Surrogate-model predictions

Re on Hf's site next to interstitial N in monoclinic HfO2 (P21/c) was studied in ML-predicted DFT-HSE06, where its binding energy Eb ((Re(Hf)–Nᵢ)⁺⁴ from Re(Hf)⁺² + Nᵢ⁺², energy cost of separating the pair) equals -0.45 eV.
Ta on In's site next to W on In's site in InGaZnO4 (P2/m) (an ordered alloy) was studied in surrogate DFT-HSE06, where its binding energy Eb (neutral pair from neutral constituents, energy cost of separating the pair) equals -0.4 eV.
The complex formed by the N interstitial and C at the Zr position in monoclinic ZrO₂ (No. 14) was studied in ML-predicted DFT-HSE06, where its binding energy Eb ((C(Zr)–Nᵢ)⁺² from C(Zr)⁰ + Nᵢ⁺², energy cost of separating the pair) equals 2.26 eV.